Estimates, from a fitted model

Columns: ML-estimated hardness [GPa]; ML-estimated modulus of rigidity [GPa]; ML-estimated thermal conductivity [W/m·K]; ML-estimated compression modulus [GPa]
GeO3 | 5.4, 25.7, 7.1, 35.3
Mo2TiGaC2 | 5.0, 116, 14.5, 213
ZrGaMo2C2 | 5.2, 105, 11.7, 205
ZnHO2 | 3.1, 23.5, 6.0, 54
Ta5Ge3 | 9, 102, 9.7, 209
Y5Mg5Al12Fe4Ga6 | 5.9, 56, 9.6, 88
FePdNi | 2.0, 65, 87, 178
Ti0.12Al0.88N | 18, 112, 11.8, 191
Mo3.3Pt0.7 | 7.7, 100, 15.9, 289
In2As | 1.9, 20.2, 14.3, 48.6
Cr5P3 (P63/mcm, hexagonal) | 10, 100, 5.1, 149
TaIn3 | 1.7, 55, 7.4, 94
Tl3Pt2 | 2.6, 26.2, 20.6, 92
GdPd2Sb2 | 2.8, 27.4, 15.0, 90
Si0.17Sn2.83N4 | 14, 104, 21.3, 179
NCd3 | 2.4, 28.3, 12.0, 70